Values estimated by a neural network for real and hypothetical materials:

[ML-r2SCAN with hybrid band edges] 4H-SiC–a-Sn0.8Zr0.2O2 interface (remark: a learned potential made the glass; this method failed a lab check): electron barrier = -1.57 eV
[ML-r2SCAN with hybrid band edges] 4H-SiC–a-Sm0.7Ca0.3O1.35 interface (remark: a learned potential made the glass; this method failed a lab check; 4f levels left out): electron barrier = -0.44 eV
[ML-r2SCAN with hybrid band edges] InP–a-La0.8Hf0.2O1.37N0.15 interface (remark: a learned potential made the glass; this method failed a lab check): electron barrier = 2.31 eV
[ML-r2SCAN with hybrid band edges] InGaAs2–a-HfMgO3 interface (remark: a learned potential made the glass; this method failed a lab check): electron barrier = 2.90 eV
[ML-r2SCAN with hybrid band edges] GaN–a-Al0.5Er0.5O1.09N0.27 interface (remark: a learned potential made the glass; this method failed a lab check; 4f levels left out): electron barrier = 1.57 eV
[ML-r2SCAN with hybrid band edges] amorphous Al0.9Ca0.1O1.45 on 4H-SiC (remark: a learned potential made the glass; this method failed a lab check): electron barrier = 0.91 eV
[ML-r2SCAN with hybrid band edges] WSe2 monolayer–a-Hf0.5Mg0.5O1.09N0.27 interface (remark: a learned potential made the glass; this method failed a lab check): electron barrier = 2.14 eV
[ML-r2SCAN with hybrid band edges] 4H-SiC–a-AlTaO4 interface (remark: a learned potential made the glass; this method failed a lab check): electron barrier = 0.57 eV
[ML-r2SCAN with hybrid band edges] Si–a-Si0.8Zr0.2O1.71N0.19 interface (remark: a learned potential made the glass; this method failed a lab check): electron barrier = 2.29 eV
[ML-r2SCAN with hybrid band edges] 4H-SiC–a-Pa0.7In0.3O2.2 interface (remark: a learned potential made the glass; this method failed a lab check): electron barrier = -0.10 eV
[ML-r2SCAN with hybrid band edges] SiGe–a-Zr0.7Ta0.3O2.15 interface (remark: a learned potential made the glass; this method failed a lab check): electron barrier = 1.32 eV
[ML-r2SCAN with hybrid band edges] WS2 monolayer–a-Al0.9Nb0.1O1.6 interface (remark: a learned potential made the glass; this method failed a lab check): electron barrier = 1.46 eV
[ML-r2SCAN with hybrid band edges] amorphous SrSiO3 on 4H-SiC (remark: a learned potential made the glass; this method failed a lab check): electron barrier = 1.39 eV
[ML-r2SCAN with hybrid band edges] MoTe2 monolayer–a-Sc0.9Hf0.1O1.55 interface (remark: a learned potential made the glass; this method failed a lab check): electron barrier = 2.25 eV
[ML-r2SCAN with hybrid band edges] GaN–a-Al0.7Zr0.3O0.37N0.86 interface (remark: a learned potential made the glass; this method failed a lab check): electron barrier = 0.88 eV
[ML-r2SCAN with hybrid band edges] 4H-SiC–a-Al0.5Ba0.5O1.07N0.12 interface (remark: a learned potential made the glass; this method failed a lab check): electron barrier = 0.47 eV
[ML-r2SCAN with hybrid band edges] GaN–a-Sn0.6Sr0.4O0.97P0.42 interface (remark: a learned potential made the glass; this method failed a lab check): electron barrier = 0.68 eV
[ML-r2SCAN with hybrid band edges] WSe2 monolayer–a-Ga0.9Pr0.1O0.91N0.39 interface (remark: a learned potential made the glass; this method failed a lab check; 4f levels left out): electron barrier = -0.06 eV
[ML-r2SCAN with hybrid band edges] GaN–a-Sc0.7Ba0.3O0.82N0.35 interface (remark: a learned potential made the glass; this method failed a lab check): electron barrier = 1.08 eV
[ML-r2SCAN with hybrid band edges] Si3Ge–a-Hf2La2O7 interface (remark: a learned potential made the glass; this method failed a lab check): electron barrier = 2.08 eV
[ML-r2SCAN with hybrid band edges] WSe2 monolayer–a-Eu2O3 interface (remark: a learned potential made the glass; this method failed a lab check): electron barrier = 1.99 eV
[ML-r2SCAN with hybrid band edges] GaN–a-Ba0.5Nb0.5O1.27N0.32 interface (remark: a learned potential made the glass; this method failed a lab check): electron barrier = 1.38 eV
[ML-r2SCAN with hybrid band edges] amorphous P0.8Zr0.2O2.4 on 4H-SiC (remark: a learned potential made the glass; this method failed a lab check): electron barrier = 3.77 eV
[ML-r2SCAN with hybrid band edges] MoSe2 monolayer–a-Al0.5Si0.5O0.7N0.7 interface (remark: a learned potential made the glass; this method failed a lab check): electron barrier = 1.69 eV
[ML-r2SCAN with hybrid band edges] GaN–a-Sc0.8Y0.2O1.5 interface (remark: a learned potential made the glass; this method failed a lab check): electron barrier = 1.63 eV
[ML-r2SCAN with hybrid band edges] GaAs–a-Al0.8Dy0.2O1.5 interface (remark: a learned potential made the glass; this method failed a lab check; 4f levels left out): electron barrier = 2.22 eV
[ML-r2SCAN with hybrid band edges] Si3Ge–a-Si0.9Nb0.1O2.05 interface (remark: a learned potential made the glass; this method failed a lab check): electron barrier = 2.34 eV
[ML-r2SCAN with hybrid band edges] GaAs–a-La0.9Ga0.1O1.5 interface (remark: a learned potential made the glass; this method failed a lab check): electron barrier = 1.94 eV
[ML-r2SCAN with hybrid band edges] MoSe2 monolayer–a-Ti0.8Al0.2O1.9 interface (remark: a learned potential made the glass; this method failed a lab check): electron barrier = 0.17 eV
[ML-r2SCAN with hybrid band edges] amorphous Si0.8Al0.2O1.63N0.18 on monolayer MoTe2 (remark: a learned potential made the glass; this method failed a lab check): electron barrier = 2.17 eV
[ML-r2SCAN with hybrid band edges] MoS2 monolayer–a-Al0.5Sm0.5O0.91N0.39 interface (remark: a learned potential made the glass; this method failed a lab check; 4f levels left out): electron barrier = 2.59 eV
[ML-r2SCAN with hybrid band edges] amorphous Sc0.5Ta0.5O1.71N0.19 on 4H-SiC (remark: a learned potential made the glass; this method failed a lab check): electron barrier = 0.17 eV